Calculated results with some random noise added

A V_O-Ga_Mg pair in magnesium monoxide was studied in approximate HSE06, where its pair binding energy (positive means attraction) for (Ga_Mg-V_O)⁺¹ formed from Ga_Mg⁺¹ + V_O⁰ equals 0.99 eV.

Within approximate HSE06, a V_Te-V_Te pair in cadmium(II) telluride is found to have a pair binding energy (positive means attraction) for (V_Te-V_Te)⁺⁴ formed from V_Te⁺² + V_Te⁺² of -1.25 eV.

A V_In-Sn_In pair in CuAu-I ordered InGaAs2 (alloy with ordered site occupancy) was studied in approximate HSE06 (remark: Sn_In–v_In can rearrange into a lower defect; v_In can rearrange into a lower defect), where its pair binding energy (positive means attraction) for (Sn_In-V_In)⁻¹ formed from Sn_In⁺¹ + V_In⁻² equals 0.4 eV.

A Sr_Zr-Ga_Zr pair in monoclinic zirconium oxide (P21/c) was studied in approximate HSE06 (remark: the host may rearrange around Ga_Zr–Sr_Zr(0); the host may rearrange around Sr_Zr(0)), where its pair binding energy (positive means attraction) for (Ga_Zr-Sr_Zr)⁰ formed from Ga_Zr⁰ + Sr_Zr⁰ equals 0.99 eV.